Learned estimates of DFT results for known or invented materials (not simulated directly)

Dy2CuGa8O16 (P21/c), neutral O vacancy, O-rich
functional: ML-DFT (r2SCAN)
defect formation energy: 4.02 eV

Au impurity in Al at T = 450 K
functional: ML-DFT (r2SCAN)
free energy of segregation to grain boundaries: -0.46 eV

Cr impurity in Pt at T = 650 K
functional: ML-DFT (r2SCAN)
free energy of segregation to grain boundaries: 0.07 eV

Y2Mg15Zn2 (R-3m)
functional: ML-DFT (r2SCAN)
bulk modulus: 45.5 GPa

La₃ZnTiS₇ (P6₃), lanthanum vacancy (V_La), in the growth limit that most favours this defect
functional: ML-r2SCAN with HSE06 band edges
remark: further charges may be stable
formation energy with Fermi level in mid gap: 1.08 eV

Hg0.375Mg0.625S/In0.5Ga0.5P on GaAs(001)
functional: ML-HSE06 + spin-orbit coupling
remark: this method failed a lab check
electron barrier from the first layer into the second: 0.57 eV

TaGa₂Ge₂ (C2)
functional: ML-DFT (r2SCAN)
plasma frequency: 4.01 eV

amorphous La₁₈.₆Zr₁₃.₈In₄.₈O₆₂.₈
functional: ML-r2SCAN+rVV10
remark: a learned potential made the glass
Young's modulus: 99 GPa